Estimated by a model fitted to DFT

Formula	Space group	System	Functional	Complex binding energy for total charge -1 [eV]
3C-SiC	F-43m	Al on Si's site next to O on Si's site	ML-HSE06	0.34